These calculated values have been blurred a little, so none is exact.

Q: What is the approximate r2SCAN+rVV10 with HSE06 band edges E_F − E_v at the interface for CoSn2(100) deposited on Ga2AsP(100) [zincblende (110)] (remark: this method failed a lab check: a barrier's change between two metals on one substrate)? A: 0.8 eV.
Turning to the InP/In0.6875Al0.3125As0.4375P0.5625 interface (substrate: InP(001)), the approximate HSE06 + spin-orbit coupling valence band discontinuity ΔE_v (positive if higher in the first layer) amounts to about 0.00 eV.
Turning to Zn0.6875Mg0.3125S0.25Se0.75/In0.375Ga0.625P on Ge(110), the approximate HSE06 + spin-orbit coupling valence band discontinuity ΔE_v (positive if higher in the first layer) amounts to -0.89 eV.
For the Al2O3–Pt3Bi interface (remark: a learned potential made the glass), the work per unit area to separate the interface without relaxation at the approximate r²SCAN level of theory is 0.36 J/m^2.
Density functional theory with approximate r2SCAN+rVV10 puts the energy per unit area to separate the interface into unrelaxed slabs for monolayer PtSe2 on Mg(10-10) at about 1.1 J/m^2.
Note on Ge migration by the interstitial mechanism in ZnS (F-43m, zinc-blende, charge +2) (remark: The lowest form's or the saddle's largest moves, in the smaller cell and then in HSE06, add up to over 0.8 Å, so HSE06's value is less sure): ΔE_m for 3D migration with approximate HSE06 is 0.8 eV.
Entry for Al on Si's site next to Mg on Si's site in beta-Si3N4 (P63/m) (remark: the host may rearrange around Al_Si–Mg_Si(+1)): approximate PBE0 ε(0/+) − E_v = about 0.5 eV.
The approximate PBE0 ε(+/2+) − E_v for the Ga_Hf-Mg_Hf associate in monoclinic HZO (HfZrO4) (#7, ordered alloy structure) (remark: the host may rearrange around Ga_Hf–Mg_Hf(+2); the host may rearrange around Ga_Hf–Mg_Hf(+1)) is about 0.85 eV.
The approximate HSE06 ε(−/0) − E_v for the Ti_Hf-Zr_Hf associate in ferroelectric orthorhombic hafnium oxide is about 3.71 eV.
Checked the approximate HSE06 ΔE_m for 3D migration for Si interstitial migration in cubic aluminum arsenide (AlAs) (#216, zinc-blende, q = 0) (remark: At the highest saddle the closed shell isn't the lowest electronic state; If the spin changes on the way, to 2 unpaired electrons, the barrier in r2SCAN could be as low as 0.52 eV) and got about 0.64 eV.
Approximate HSE06 E(solute at interface) − E(solute in bulk Si0.5Ge0.5) for antimony substituted for germanium or silicon at the interface of Si0.5Ge0.5 grown on Si(111) (1.95×10¹⁴/cm²) (remark: the alloy is an ordered stand-in): about -0.10 eV.
With approximate r²SCAN, the energy of transfer from bulk Si0.75Ge0.25 to bulk silicon for Li as an interstitial at the interface of Si on Si0.75Ge0.25(001) (1.66×10¹⁴ per cm²) (remark: the alloy is an ordered stand-in) is 0.12 eV.
For reference, the approximate r2SCAN+rVV10 work per unit area to separate the interface into two free surfaces for hexagonal CdS(11-20)/trigonal GeO2(10-11) is about 0.29 J/m^2.
For the C_As-Si_As associate in ZB gallium arsenide, we find the approximate r²SCAN lowest energy found at a separation of 5.67 Å relative to the nearest-neighbor pair (charge state -2) to be -0.06 eV.
For the arsenic impurity replacing the silicon atom at site 1 (surrounded by 4 Si) in atomic layer 3 of sample 23 of an amorphous Ti0.50(Si,Ge)0.50 contact to Si0.5Ge0.5, the change in electron barrier height (ΔΦ_B,n) expected from approximate r2SCAN (Ansatz, on VASP's structure) is about -0.72 eV.
In the approximate HSE06 description of the V_Y-H_i associate in cubic yttrium oxide (#206), the E_b (positive if bound) for n-type limit, E_F = E_c is -1.1 eV.
The approximate HSE06 E_b (positive if bound) for neutral pair from neutral constituents for the Mg_Hf-Ta_Hf associate in monoclinic HZO (HfZrO4) (#7, ordered alloy structure) (remark: the host may rearrange around Mg_Hf(0)) is 3.63 eV.
